- TlCu₂NbSe₄ (space group Ama2, No. 40), carriers: both: ML-HSE06 with spin-orbit coupling where it matters, averaged at 300 K, over all directions average effective mass of holes with the HSE06 hybrid functional 1.14 m0
- VO[BO₂F(OH)] (space group P1̄, No. 2): ML-HSE06 estimated energy band gap 3.76 eV
- La₂Cu₂Ag (space group P4/mbm, No. 127), La–Cu antisite pair, charge: 0: ML-r2SCAN antisite pair formation energy (nearby sites) 2.15 eV
- RbCuCrF6 (space group C2): ML-r2SCAN+U+rVV10 electron band mass 30 m0
- MoSi gate on a-HfO₂, interfacial oxygen 2 nm⁻²: ML-r2SCAN (remark: a learned potential made the glass; this method failed a lab check) effective gate work function φm,eff 4.37 eV
- amorphous Al₀.₅₂Si₀.₂₉La₀.₁₄Sc₀.₀₅Ox: ML-r2SCAN (remark: a learned potential made the glass) ΔE_form -3.19 eV atom⁻¹
- crystalline Cr3Lu on amorphous HfO2: ML-r2SCAN (remark: a learned potential made the glass) rigid work of separation 3.99 J/m2
- lead orthovanadate(001) surface (space group I4̄m2, No. 119): ML-r2SCAN+rVV10 surface energy 0.54 J/m2